# Estimates from a network trained on simulations for materials that may not exist (not simulated directly)

Compound	Symmetry	Case	Functional	Solution energy relative to the elemental solute [eV]
Ir	P63/mmc	dilute Si dopant	ML-r2SCAN meta-GGA	-0.49
Mn	I-43m	dilute Fe solute	ML-r2SCAN meta-GGA	-0.21